Machine-learning estimates, not calculations

1. cubic Laves phase ZrW2(100)/cubic PbS(110) junction: ML-estimated r2SCAN+rVV10 (remark: this method failed a lab check: work of separation) work per unit area to separate the interface into two free surfaces 2.6 J m-2
2. β-Co(111)/TaN(11-20) (P-62m) junction: ML-estimated r2SCAN+rVV10 work per unit area to separate the interface into two free surfaces 2.9 J m-2
3. interface between Cu3Au(111) and V-terminated A15-structured V3Si(001): ML-estimated r2SCAN+rVV10 (remark: this method has passed no lab check, and failed one on pairs that react) reversible work per unit area to separate the interface into two free surfaces 3.7 J m-2
4. body-centered cubic Mo(100)/orthorhombic SrSnO3(001) junction: ML-estimated r2SCAN+rVV10 (remark: this method failed a lab check: work of separation) work per unit area to separate the interface into two free surfaces 3.2 J m-2
5. P63/mmc AlTi4N3(0001) on I4/mmm BaO2(110): ML-estimated r2SCAN+rVV10 (remark: this method failed a lab check: work of separation) work per unit area to separate the interface into two free surfaces 4.8 J m-2
6. face-centered cubic Pb(111)/tetragonal BaSe3(001) junction: ML-estimated r2SCAN+rVV10 (remark: this method failed a lab check: work of separation) work per unit area to separate the interface into two free surfaces 0.5 J m-2
7. Im-3m W(100) on Pbcn W2C(111): ML-estimated r2SCAN+rVV10 work per unit area to separate the interface into two free surfaces 5.7 J m-2
8. cubic ScPt3(111)/face-centered cubic Pd(110) junction: ML-estimated r2SCAN+rVV10 work per unit area to separate the interface into two free surfaces 3.5 J m-2
9. tetragonal AlGaAs2(112) [zincblende (110)]/orthorhombic SrHfO3(010) junction: ML-estimated r2SCAN+rVV10 work per unit area to separate the interface into two free surfaces 1 J m-2
10. tetragonal Zr9S2(001)/cubic YSb(100) junction: ML-estimated r2SCAN+rVV10 work per unit area to separate the interface into two free surfaces 1.9 J m-2
11. skutterudite IrAs3(110)/cubic KCl(100) junction: ML-estimated r2SCAN+rVV10 work per unit area to separate the interface into two free surfaces 0.4 J m-2
12. cubic CoSi(110)/orthorhombic LaYO3(001) junction: ML-estimated r2SCAN+rVV10 (remark: this method failed a lab check: work of separation) work per unit area to separate the interface into two free surfaces 1.8 J m-2
13. trigonal CaZn2P2(0001)/SiO2(110) (I-42d) junction: ML-estimated r2SCAN+rVV10 work per unit area to separate the interface into two free surfaces 1.1 J m-2
14. cubic CaS(100)/orthorhombic BaB2Se6(001) junction: ML-estimated r2SCAN+rVV10 work per unit area to separate the interface into two free surfaces 0.3 J m-2
15. rhombohedral GeTe(11-20)/tetragonal Ba2ZrO4(001) junction: ML-estimated r2SCAN+rVV10 work per unit area to separate the interface into two free surfaces 0.4 J m-2
16. P63/mmc Mg(10-10) on R-3m La2GeI2(0001): ML-estimated r2SCAN+rVV10 (remark: this method failed a lab check: work of separation) work per unit area to separate the interface into two free surfaces 0.3 J m-2
17. face-centered cubic Rh(110)/orthorhombic KO(111) junction: ML-estimated r2SCAN+rVV10 (remark: this method failed a lab check: work of separation) work per unit area to separate the interface into two free surfaces 0.6 J m-2
18. tetragonal WSi2(001)/cubic Mg2Ge(111) junction: ML-estimated r2SCAN+rVV10 (remark: this method failed a lab check: work of separation) work per unit area to separate the interface into two free surfaces 1.5 J m-2
19. Pd(001) on BeAl2O4(100) (olivine structure): ML-estimated r2SCAN+rVV10 (remark: this method failed a lab check: a work of adhesion's change between two substrates) reversible work per unit area to separate the interface into two free surfaces 1.7 J m-2
20. tetragonal FePt(101)/tetragonal SrWO4(101) junction: ML-estimated r2SCAN+rVV10 (remark: this method failed a lab check: work of separation) work per unit area to separate the interface into two free surfaces 0.5 J m-2
21. interface between Cu3Au(111) and scheelite-structured CaWO4(001): ML-estimated r2SCAN+rVV10 (remark: this method failed a lab check: a work of adhesion's change between two substrates) reversible work per unit area to separate the interface into two free surfaces 0.5 J m-2
22. R-3c Ni3C(01-12) on Pm-3m Pd3Sn(111): ML-estimated r2SCAN+rVV10 work per unit area to separate the interface into two free surfaces 3.4 J m-2
23. rhombohedral RbLuSe2(10-14)/trigonal Ho2O2Se(01-11) junction: ML-estimated r2SCAN+rVV10 work per unit area to separate the interface into two free surfaces 0.6 J m-2
24. cubic NiMnSb(111)/monoclinic Ta2O5(100) junction: ML-estimated r2SCAN+rVV10 (remark: this method failed a lab check: work of separation) work per unit area to separate the interface into two free surfaces 1.6 J m-2
25. tetragonal InGaSb2(100) [zincblende (110)]/cubic La2Hf2O7(110) junction: ML-estimated r2SCAN+rVV10 work per unit area to separate the interface into two free surfaces 0.5 J m-2
26. orthorhombic RuB2(110)/PbFCl-type LaSF(001) junction: ML-estimated r2SCAN+rVV10 (remark: this method failed a lab check: work of separation) work per unit area to separate the interface into two free surfaces 1.2 J m-2
27. NaCl-type ThP(100)/rhombohedral CdCN2(11-20) junction: ML-estimated r2SCAN+rVV10 (remark: this method failed a lab check: work of separation) work per unit area to separate the interface into two free surfaces 1.1 J m-2
28. Fm-3m TiN(100) on P-3m1 Li2CeP2(0001): ML-estimated r2SCAN+rVV10 (remark: this method failed a lab check: work of separation) work per unit area to separate the interface into two free surfaces 0.8 J m-2
29. cubic ZrMo2(110)/CuAu-type NbIr(110) junction: ML-estimated r2SCAN+rVV10 work per unit area to separate the interface into two free surfaces 5.1 J m-2
30. tetragonal Hf2Ge(211)/monoclinic CaGa4O7(110) junction: ML-estimated r2SCAN+rVV10 (remark: this method failed a lab check: work of separation) work per unit area to separate the interface into two free surfaces 2.3 J m-2
31. P4/mmm FeNi(100) on Pnnm CaBr2(100): ML-estimated r2SCAN+rVV10 (remark: this method failed a lab check: work of separation) work per unit area to separate the interface into two free surfaces 0.6 J m-2
32. cubic MgAl2O4(100)/half-Heusler LiAlSi(100) junction: ML-estimated r2SCAN+rVV10 work per unit area to separate the interface into two free surfaces 2.6 J m-2